crystal; symmetry; case; theory; formation energy of a pair of neighbouring anti-site defects [eV]
Ni3 Se4; Fd-3m; Ni–Se antisite pair, charge: 0; ML-r2SCAN; 3.34
Ge3 S2 Si1 Te6; Fm-3m; S–Si antisite pair, charge: 0; ML-r2SCAN; 2.23
Cr1 Ni3 Ru2 Sn3; P2; Sn–Ru antisite pair, charge: 0; ML-r2SCAN; 1.25
Al1 As3 Si1; Pnma; Al–Si antisite pair, charge: 0; ML-r2SCAN; 0.76
Fe4 Nb1 Sc1; Pmma; Fe–Nb antisite pair, charge: 0; ML-r2SCAN; 0.60
Sc1 Sn6 Zn6; P6/mmm; Sc–Sn antisite pair, charge: 0; ML-r2SCAN; 0.98
Ag3 Mn1 Rh12; P4/mmm; Ag–Rh antisite pair, charge: 0; ML-r2SCAN; -0.21
Ca1 Mg30 O32 Zn1; P4/mmm; Ca–Mg antisite pair, charge: 0; ML-r2SCAN; 0.06